Estimated by a model fitted to DFT

- Fm-3m TaC(100) on Fd-3m LuRh2(100): surrogate r2SCAN+rVV10 work of separation 3.3 J/m²
- BaTiO₃ (110) (P4mm)/Al₂TiO₅ (010) (Cmcm): surrogate r2SCAN+rVV10 work of separation 1.4 J/m²
- Cd (0001) on top of Sr-ended cubic perovskite-structured SrVO₃ (001): surrogate r2SCAN+rVV10 (remark: this method has passed no lab check, and failed one on pairs that react) work of separation 0.7 J/m²
- Si₃N₄ (101̄0) (P6₃/m)/KH (110) (Fm3̄m): surrogate r2SCAN+rVV10 work of separation 1.5 J/m²
- Ta₂Ni (211) (I4/mcm)/YOF (0001) (R3̄m): surrogate r2SCAN+rVV10 (remark: this method failed a lab check: work of separation) work of separation 0.9 J/m²
- Fm-3m HoAs(100) on Fm-3m LaH2(111): surrogate r2SCAN+rVV10 work of separation 1.2 J/m²
- La (001) on top of TiO₂ (001) (brookite type): surrogate r2SCAN+rVV10 (remark: this method failed a lab check: a work of adhesion's change between two substrates) work of separation 2.1 J/m²
- TbHg (111) (Pm3̄m)/CdTe (110) (F4̄3m): surrogate r2SCAN+rVV10 (remark: this method failed a lab check: work of separation) work of separation 1.7 J/m²
- YB₁₂ (100) (Fm3̄m)/V (110) (Im3̄m): surrogate r2SCAN+rVV10 work of separation 5 J/m²
- I4/mmm TiGa3(112) on P-6m2 LiPd(10-10): surrogate r2SCAN+rVV10 work of separation 3 J/m²
- Fm-3m Pd(100) on P-3m1 HfSe2(0001): surrogate r2SCAN+rVV10 (remark: this method failed a lab check: work of separation) work of separation 1.3 J/m²
- Fm-3m CoSi2(110) on Fm-3m NaBr(110): surrogate r2SCAN+rVV10 (remark: this method failed a lab check: work of separation) work of separation 0.5 J/m²